These calculated values have been blurred a little, so none is exact

At the approximate HSE06 level, interstitial nitrogen (N<sub>i</sub>) diffusion in 4H-silicon carbide (space group No. 186) (q=-1) shows an E<sub>mig</sub> within the (0 0 1) plane of 2.78 eV.